Predictions of a model fitted to DFT for known or invented materials

We ran ML-DFT-HSE06 on the (001) surface of Sr3Pt2O7 [I4/mmm] (from the bulk band edges) and found that its E_vac − E_VBM is 4.00 eV. We ran ML-r2SCAN+rVV10 with HSE06 band edges on cubic PbS(110) on top of hexagonal AlN(11-20) and found that its valence band offset ΔE_v (positive if lower in AlN) is 1.87 eV. We ran ML-HSE06+SOC on the GaSb/In0.1875Ga0.8125As0.75Sb0.25 heterojunction, pseudomorphic on GaSb(001) (remark: this method failed a lab check) and found that its valence band offset ΔE_v (positive if lower in In0.1875Ga0.8125As0.75Sb0.25) is 0.15 eV. When a F interstitial (F_i) in rubidium tetrafluoroborate [Pnma, orthorhombic] is calculated with ML-r2SCAN with HSE06 band edges (remark: further charges may be stable), the ε(+/0) − E_v is 0.97 eV. We ran ML-DD-RSH-CAM on a Zr-on-In substitution (ZrIn) in Mg2InAsN4 [Pmn21, orthorhombic] (remark: further charges may be stable) and found that its ε(+/0) − E_v is 3.37 eV. When amorphous (La2O3)0.439(SiO2)0.561 is calculated with ML-DFT-r2SCAN (remark: a learned potential made the glass), the estimated band gap (tail states included) is 4.41 eV. We ran ML-HSE06+SOC on In0.6875Al0.3125As0.1875P0.8125/In0.875Ga0.125As on Al0.0625Ga0.9375As(001) (remark: this method failed a lab check) and found that its conduction band offset ΔE_c (positive if lower in In0.6875Al0.3125As0.1875P0.8125) is -0.78 eV. When the (01-13) surface of Sb2GaAsS6 [P3m1, trigonal] is calculated with ML-r2SCAN+rVV10, the surface energy γ is 0.30 J/m^2.